# ML-estimated band-gap energy of Cu0.01OZn0.99: 3.2 eV
# ML-estimated band-gap energy of LiBe₂B₃O₇: 8.1 eV
# ML-estimated band-gap energy of FeN₁.₉₆O₀.₀₄C₂S₂: 3.3 eV
# ML-estimated band-gap energy of BiZnAs₀.₇P₀.₃O (P4/nmm, tetragonal): 0.9 eV
# ML-estimated band-gap energy of Cs₂SiAu₂Se₄: 2.5 eV
# ML-estimated band-gap energy of Li4.9Ga0.1TeO6: 4.7 eV
# ML-estimated band-gap energy of CaTiSF: 0.9 eV
# ML-estimated band-gap energy of Al₂SnGeSe₆: 1.6 eV
# ML-estimated band-gap energy of Cr₂CdMo₃Se₁₀: 0.48 eV
# ML-estimated band-gap energy of In₂Dy₃Se₇Br: 1.4 eV
# ML-estimated band-gap energy of Sr₂TiGeO₆: 3.3 eV
# ML-estimated band-gap energy of zinc nitride fluoride: 3.2 eV